# Learned estimates of DFT results for known or invented materials

Compound & Symmetry & Theory & Interband ε$_2$ at 3 eV \\
\hline
Hf$_4$CoN$_2$ & Cmcm & ML-r²SCAN & 11.8 \\
Ca$_3$In$_4$Al$_7$ & C2/m & ML-r²SCAN & 16.3 \\
BaCo$_2$In$_9$ & P6/mmm & ML-r²SCAN & 18.0 \\
V$_3$B$_2$As & P6$_3$/mmc & ML-r²SCAN & 15.3 \\